Estimates for ideal, clean interfaces

formula & functional & remark & work of separation [J/m²] \\
\hline
Co2FeSi(111)/NbP(001) junction & ML-estimated r2SCAN+rVV10 & - & 4.68 \\
Cu15Si4(100)/Ti4O5(001) junction & ML-estimated r2SCAN+rVV10 & - & 1.98 \\
TiAl(101)/CuAl(001) junction & ML-estimated r2SCAN+rVV10 & - & 3.15 \\
TiSi(110)/Ba2OTe(001) junction & ML-estimated r2SCAN+rVV10 & this method failed a lab check: work of separation & 0.82 \\